Compound  Space group  Method  High-frequency dielectric constant
Mn3V3Ni3O13  C2/m  ML-r²SCAN+U and HSE06  4.78